Properties predicted by machine learning for materials that may not exist (not calculations):

When triclinic MgMn3Ni23Ge (space group No. 1) is calculated with ML-r²SCAN, the plasma frequency is 3.99 eV.

When hexagonal SrAu6Al4 (space group No. 174) is calculated with ML-r²SCAN, the plasma frequency is 4.63 eV.

When monoclinic YSeS (space group No. 14) is calculated with ML-r²SCAN, the plasma frequency is 1.44 eV.

We ran ML-r2SCAN, from the Fermi surface on CaLaRh2Al4 (space group P21/m) and found that its mean plasma frequency is 3.67 eV.

When tetragonal Nb5Se4 (space group No. 87) is calculated with ML-r2SCAN, from the Fermi surface, the mean plasma frequency is 2.95 eV.

When triclinic Y7Sn2Cr2 (space group No. 1) is calculated with ML-r²SCAN, the plasma frequency is 1.13 eV.

We ran ML-r²SCAN on orthorhombic SrHfTi5Ga6Cu3 (space group No. 71) and found that its plasma frequency is 2.09 eV.

When orthorhombic KCu2Cl4 (space group No. 70) is calculated with ML-r2SCAN+rVV10, the plasma frequency is 1.11 eV.

When PaCu2BiIr2O14 (space group P4122) is calculated with ML-r²SCAN, the plasma frequency is 0.62 eV.

We ran ML-r²SCAN on ZrAu2Ag2Ga (space group Pmc21) and found that its plasma frequency is 3.55 eV.

We ran ML-r2SCAN+rVV10 on tetragonal Tl8STe6 (space group No. 121) and found that its plasma frequency is 1.68 eV.

When Sr8La4Ga4P8Pb3 (space group C2) is calculated with ML-r2SCAN+rVV10, the plasma frequency is 1.09 eV.

We ran ML-r²SCAN on orthorhombic HfMn4B2 (space group No. 65) and found that its plasma frequency is 3.32 eV.

We ran ML-r²SCAN on Ag2GeTe (space group Pmmn) and found that its plasma frequency is 3.50 eV.

We ran ML-r²SCAN on tetragonal Mn2NiAuCd (space group No. 123) and found that its plasma frequency is 4.67 eV.

We ran ML-r²SCAN on ZrMnRh2 (space group P4/mmm) and found that its plasma frequency is 3.81 eV.

We ran ML-r²SCAN on Mg2CuAl3 (space group P63/mmc) and found that its plasma frequency is 5.71 eV.

When Lu2FeCoC4 (space group Pmm2) is calculated with ML-r²SCAN, the plasma frequency is 2.29 eV.

When tetragonal Sm2ZnSb4 (space group No. 115) is calculated with ML-r²SCAN, the plasma frequency is 4.46 eV.

When trigonal Ba4Al4In4Ir2PdRh (space group No. 157) is calculated with ML-r²SCAN, the plasma energy in r2SCAN is 3.29 eV.

When TiPd6Cu (space group P4/mmm) is calculated with ML-r²SCAN, the plasma frequency is 4.33 eV.

When Mg2Ni3Cu (space group P63/mmc) is calculated with ML-r2SCAN, from the Fermi surface, the mean plasma frequency is 4.23 eV.

When rhombohedral Ca3SiNi18Sb7P2 (space group No. 160) is calculated with ML-r²SCAN, the plasma frequency is 2.62 eV.

When Mg15Sn (space group P-6m2) is calculated with ML-r²SCAN, the plasma frequency is 5.41 eV.